Machine-learning estimates, not calculations

Within surrogate HSE06, mobile interstitial As with charge +5 in CaF2 (Fm-3m) (fluorite-type) is found to have an energy barrier for diffusion (excluding formation) of 2.7 eV.